Estimates, from a fitted model

Columns: ML-estimated room-temperature resistivity [μΩ cm]; ML-estimated shear modulus [GPa]
Hf2CoO: 52 79
Mg3Ga3Eu7: 140 17.3
Y8Ru: 120 21.9
Mg2Ir: 15 49.1
mercury(II) arsenide: 150 14.5
Ce0.95Gd0.05: 100 13.2
Mo4Ir2O: 90 113
CdPr4Ru2Ta4: 120 33.0
Ti4AlBi3: 110 45.7
Y3Pd0.8Co0.2: 260 19.2
Ga2Pd: 15 26.5
GdPt2B9: 61 120
Ta0.68Mo0.32: 17 75
Si5Rh4: 56 90
Y2Sn14Ru9: 260 61
YTa: 49 37.3
MoPd4: 36 77
Er(TaSi)2: 47 95
PrCo4B4: 41 111
Cmmm AlB2Pd2: 33 74
CuC12: 22 101
Cu5Te3: 90 23.2
VGeRh: 310 76
Y(IrAl)2: 32 45.7
V3NiN: 100 102
CeCrSb3: 120 32.5
NbPb: 110 52
CdV3Te6: 450 18.8
Mn0.25Fe0.75Ga: 130 53
EuCd: 39 19.1
SmNbSi2: 69 80
F-43m ScGePb: 40 33.5